Ba<sub>2</sub>DyBiO<sub>6</sub> (space group Fm-3m), V<sub>Dy</sub>[0] defect, Dy-rich conditions / ML-r2SCAN / defect formation enthalpy ΔH<sub>f</sub> 13.97 eV
BaPd4P2 (space group P42/mnm), neutral Pd vacancy, Pd-rich / ML-r2SCAN / defect formation enthalpy ΔH<sub>f</sub> 1.02 eV